Estimates from a network trained on simulations for real and hypothetical materials:

[ML-r²SCAN+rVV10 with HSE06 band edges] monoclinic Ba3As14 (011)/orthorhombic BaZnF4 (110) interface, coincidence cell 2: valence offset (film less substrate) = 3.6 eV
[ML-r²SCAN+rVV10] NaSbOBr4 [C2/m]: electron effective mass = 0.6 electron masses
[ML-r2SCAN] Ba3Zn2Ge4 [C2/m], (10-1) surface: work function = 3.0 eV
[ML-r²SCAN+rVV10 with HSE06 band edges] PtTe–WSSe monolayer (Se side down) interface (remark: this method failed a lab check): electron barrier = 1.4 eV
[ML-r²SCAN+D4] VO(SbO4) [P4/n]: shear modulus = 44 GPa
[an ML model of the study of a defect (r²SCAN, against HSE06's band edges, with one trapped carrier's self-interaction removed)] PbBiVO5 [C2/m], interstitial H (remark: further charges may be stable): defect's formation energy in mid-gap, under the growth that favours it = 0.4 eV
[ML-r²SCAN+rVV10 on a learned potential's paths] orthorhombic LaTe3 [No. 63], La vacancy (V_La) diffusion, path: the easiest: migration barrier = 2.1 eV
[ML-r²SCAN+U] tetragonal MnGa2O4 [No. 82], (101)-oriented surface, from the bulk band edges: ionization energy = 6.4 eV
[ML-HSE06] glassy aluminum silicon oxynitride (Si/(Al+Si) = 0.32, N/(N+O) = 0.24) (remark: a learned potential made the glass): predicted gap with tail states = 4.4 eV
[ML-HSE06] rhombohedral LaAlO3 [No. 167], Mg atom occupying an Al lattice site (remark: further charges may be stable): transition level above valence band (+1/0) = 0.2 eV
[ML-r2SCAN] glassy Ta0.62Si0.19Al0.11Zr0.08O2.25 (remark: a learned potential made the glass): static dielectric constant = 13
[ML-r²SCAN+U] triclinic CsAgCu2O4 [No. 2]: bulk modulus = 41 GPa